Estimates for ideal, clean interfaces

crystal; theory; remark; result
film of Zn(0001) on BN(0001) (layered boron nitride structure); surrogate r2SCAN+rVV10; this method failed its lab check; interface separation energy 0.3 J/m²
Ta2AlC(0001) (P6_3/mmc) grown on Ti2N(110) (P4_2/mnm); surrogate r2SCAN+rVV10; -; work of separation per unit area 4.25 J/m²